Machine-learning estimates, not calculations

wurtzite gallium mononitride (P63mc), complex formed by tin incorporated on the gallium sublattice and the cobalt interstitial (Sn_Ga–Co_i) by surrogate HSE06 hybrid DFT (remark: shallow levels aren't counted) -> transition level above valence band (+3/+2) 0.71 eV
h-boron nitride (P63/mmc), complex formed by a boron-on-nitrogen antisite defect and manganese incorporated on the boron sublattice (B_N–Mn_B) by ML-predicted HSE06 hybrid DFT (remark: shallow levels aren't counted) -> transition level above valence band (-2/-3) 5.47 eV
2H-tungsten(IV) selenide, complex formed by titanium incorporated on the tungsten sublattice and the lithium interstitial (Ti_W–Li_i) by estimated HSE06 hybrid DFT (remark: shallow levels aren't counted) -> transition level above valence band (0/-1) 0.26 eV
zircon-type hafnium(IV) silicate, complex formed by tantalum incorporated on the hafnium sublattice and the beryllium interstitial (Ta_Hf–Be_i) by ML-predicted HSE06 hybrid DFT (remark: shallow levels aren't counted) -> transition level above valence band (-1/-2) 6.18 eV
quartz (silicon(IV) oxide) (P3221), complex formed by aluminum incorporated on the silicon sublattice and strontium incorporated on the silicon sublattice (Al_Si–Sr_Si) by estimated HSE06 hybrid DFT (remark: shallow levels aren't counted) -> transition level above valence band (-1/-2) 3.59 eV
wurtzite aluminium nitride, complex formed by the aluminum vacancy and a native nitrogen interstitial (V_Al–N_i) by surrogate HSE06 hybrid DFT (remark: shallow levels aren't counted) -> transition level above valence band (-2/-3) 4.39 eV
zinc blende gallium monoarsenide, complex formed by carbon incorporated on the gallium sublattice and sulfur incorporated on the arsenic sublattice (C_Ga–S_As) by ML-HSE06 hybrid DFT (remark: shallow levels aren't counted) -> transition level above valence band (+2/0) 0.55 eV
4H-carborundum, complex formed by boron incorporated on the silicon sublattice and the nitrogen interstitial (B_Si–N_i) by surrogate HSE06 hybrid DFT (remark: shallow levels aren't counted) -> transition level above valence band (-1/-2) 2.83 eV